Machine-learning estimates, not calculations

anatase TiO2 in I41/amd, N_O-Si_Ti complex | ML-predicted HSE06 (remark: shallow levels aren't counted) | transition level above valence band (+5/-1) 2.3 eV
wurtzite AlN in P63mc, Al vacancy beside Mn replacing an Al atom | estimated HSE06 (remark: shallow levels aren't counted) | -3/-4 thermodynamic level (from VBM) 4.21 eV
germanium, Si on the Ge site next to Zn replacing a Ge atom | surrogate HSE06 | binding energy evaluated at mid-gap -0.05 eV
AlAs in F-43m, Au_i, q = +1, zinc-blende | ML-estimated HSE06 | activation energy for migration 0.46 eV